1. amorphous Ga26As14Ge13S47: ML-r2SCAN+D3 (remark: a learned potential made the glass) predicted electronic band gap ignoring tail states 1.95 eV
2. amorphous As31Sb27Se42: ML-r2SCAN+D3 (remark: a learned potential made the glass) predicted electronic band gap ignoring tail states 1.35 eV
3. amorphous Ga18As10Ge11Te45S16: ML-DFT-HSE06 (remark: a learned potential made the glass) predicted electronic band gap ignoring tail states 1.57 eV
4. amorphous 90.7SiO2–6Al2O3–3.3Sc2O3 (mol%): ML-DFT-r2SCAN (remark: a learned potential made the glass) predicted E_g including tail states 4.72 eV